* Ge–Si–Se glass (16 at.% Ge, 15 at.% Si and 69 at.% Se): an ML model of a learned potential density 3.46 g/cm³
* Ti4FeTa (space group Amm2, No. 38): ML-r2SCAN plasma frequency 2.73 eV
* β-Ga2O3/β-Al1.25In0.5Ga0.25O3 on β-AlGaO3(−201): an ML model of a dielectric-dependent hybrid + SOC (remark: this method failed a lab check) hole barrier from the first layer into the second -0.17 eV
* Ta2B(001) deposited on AgGaS2(101): ML-r²SCAN+rVV10 (remark: this method failed a lab check) work of separation 2.89 J/m²
* ZnFe2SiN4(110) surface (space group I-4, No. 82): ML-r2SCAN surface energy 2.11 J/m²
* SnIr3(211) surface (space group I4/mmm, No. 139): ML-r2SCAN surface energy 1.90 J/m²
* BeSi3 on amorphous ZrO2 with 7 O/nm² between them: ML-r2SCAN (remark: a learned potential made the glass; this method failed a lab check) effective work function 3.77 eV
* Mo(110) deposited on ScPtSb(110): ML-r²SCAN+rVV10 with HSE06 band edges (remark: this method failed a lab check) electron barrier 0.75 eV
* Ge3(PO4)F3 (space group P1): ML-r2SCAN bulk modulus 12.6 GPa
* 1L WS2 in contact with Sb(0001): ML-r²SCAN+rVV10 unrelaxed work of separation 0.25 J/m²
* CeMn(PO4)2 (space group P-3m1, No. 164): ML-r²SCAN+U electron effective mass 10.5 electron masses
* Ti3Pd4Ge (space group Pmmm, No. 47), neutral titanium vacancy, Ti-rich: ML-r2SCAN formation energy 1.40 eV